ML estimates for possibly hypothetical materials

Formula  Space group  System  Functional  Remark  Result
RbP3O8  P-3m1  (01-12) surface  ML-r²SCAN+rVV10  -  VBM depth below vacuum 7.60 eV
C₂₂H₂₈N₂O₆  #2  O interstitial (Oᵢ)  ML-HSE06  further charges may be stable  E(0/+1) - E_VBM 0.51 eV